In<sub>0.3125</sub>Ga<sub>0.6875</sub>As<sub>0.3125</sub>Sb<sub>0.6875</sub>/In<sub>0.1875</sub>Al<sub>0.8125</sub>As<sub>0.375</sub>Sb<sub>0.625</sub> heterojunction on a (001) InAs substrate | ML-HSE06 + SOC (remark: this method failed a lab check) | conduction band offset (second layer relative to the first layer): 0.75 eV